Formula & Space group & System & Functional & Remark & Ionization potential [eV] \\
\hline
cesium rubidium tin phosphide CsRbSn2P2 & P21/m, No. 11 & (10-1) surface & ML-r2SCAN & - & 2.7 \\
tin tantalum nitride SnTaN3 & Cmcm, No. 63 & (130) surface & ML-r2SCAN & - & 4.8 \\
zirconium vanadium oxide ZrV6O17 & C2/m, No. 12 & (110) surface & ML-r2SCAN+D4 & - & 8.7 \\
Cs2SnO3 & Pnma & (011) surface & ML-r2SCAN & - & 3.4 \\
thallium rhodium tin sulfide Tl2Rh2SnS6 & P-31m, No. 162 & (0001) surface & ML-r2SCAN & - & 4.5 \\
BaHf2C5N10 & Pmmm, No. 47 & (110) surface & ML-r2SCAN & - & 6.0 \\
MgSnN2 & Pna21 & (120) surface & ML-r2SCAN & - & 4.8 \\
Sn5Sc2Ca2TeS12 & P1, No. 1 & (01-1) surface & ML-r2SCAN & - & 5.4 \\
magnesium gallium telluride Mg2Ga2Te5 & C2, No. 5 & (041) surface & ML-r2SCAN+rVV10 & - & 5.6 \\
neodymium tungsten oxide Nd6WO12 & R-3, No. 148 & (0001) surface & ML-r2SCAN & 4f levels left out & 5.8 \\
barium zirconium titanium oxide Ba4Zr3TiO12 & P4/mmm, No. 123 & (111) surface & ML-r2SCAN+rVV10 & - & 4.9 \\
ZnIn2SnP4 & I-42m & (211) surface & ML-r2SCAN & - & 5.3 \\
BiGaSeO6 & P312 & (0001) surface & ML-r2SCAN+rVV10 & - & 5.4 \\
Sr8Sb4O17 & Cm & (010) surface & ML-r2SCAN & - & 3.8 \\
GeB2S4 & Cccm, No. 66 & (010) surface & ML-r2SCAN+rVV10 & - & 5.6 \\
VNbO4 & P21 & (001) surface & ML-r2SCAN & - & 5.2 \\